Estimated by a model fitted to DFT

## monoclinic HfO2 in No. 14, (Be(Hf) + Si(Hf)) complex
ML-estimated HSE06 results
pair binding energy (neutral defects, isolated defects minus complex): 1.28 eV